Machine-learning estimates for possibly hypothetical materials:

Calculations on SrGe4 (Cmcm, No. 63) with ML-r2SCAN yield a longitudinal speed of sound of 4.2 km s⁻¹.